Output of a DFT surrogate for known or invented materials (not simulated directly).

Ni2PtSi6 (Immm) by ML-DFT-r2SCAN -> interband ε2 (1.5 eV) 10.1
Ti₁₁Be₃P₆Rh₃ (No. 194) by ML-DFT-r2SCAN -> interband ε2 (1.5 eV) 28.4
Ti₂CuZn₃ (No. 194) by ML-DFT-r2SCAN -> interband ε2 (1.5 eV) 25.5
Os₁₁IrSi₁₂ (No. 143) by ML-DFT-r2SCAN -> interband ε2 (1.5 eV) 9.2
BaZnCu2 (P63/mmc) by ML-DFT-r2SCAN -> interband ε2 (1.5 eV) 14.9
Sn₆CuV (No. 225) by ML-DFT-r2SCAN -> interband ε2 (1.5 eV) 43.9
Sc₂InCu₈Pt (No. 143) by ML-DFT-r2SCAN -> interband ε2 (1.5 eV) 23.6
K2RbIn6Cu23Pt8 (P63/mmc) by ML-DFT-r2SCAN -> interband ε2 (1.5 eV) 17.9